Compound, Symmetry, Theory, Result
BaAl10S16, R3m, ML-r2SCAN, conduction-band polaron binding energy 56 meV
Al2Fe2Zn, Immm, ML-r2SCAN, reflectance dip wavelength 514 nm
Li3Fe2C5, I4/mmm, ML-r2SCAN, reflectivity at 550 nm 38 %
BiTe2, C2/m, ML-r2SCAN shifted to the HSE06 gap with spin–orbit coupling, direct absorption onset at α = 1 μm⁻¹ 0.5 eV
Ag7Pt, R-3c, ML-r2SCAN, root-mean-square Fermi velocity 11 ×10⁵ m/s
"Si0.8125Ge0.1875/Si0.9375Ge0.0625 heterojunction, coherently strained to (110)-oriented GaAs", -, ML-HSE06 with spin–orbit coupling, estimated E_g(Si0.9375Ge0.0625) 0.9 eV
La2Pd2Sn, P4/mbm, ML-r2SCAN, absorption cross section per unit volume of a small sphere in water from 400 to 700 nm 16 μm²/μm³
ScTaV2O6, R3, ML-r2SCAN+U, energy of the next same-spin conduction band above the lowest conduction band 0.1 eV
Ba3In4Si2N2, I-4m2, ML-r2SCAN, ratio of bulk modulus to shear modulus 1.8
Pd12AsBi3, P2/m, ML-r2SCAN, imaginary part of the interband dielectric function at 0.75 eV 43
Pt2TiSi, Cmcm, ML-r2SCAN, mean sound velocity v_m 2.7 km s⁻¹
Sc3Rh4Hg, R-3m, ML-r2SCAN, width of the photon-energy range with hyperbolic dispersion 0.00 eV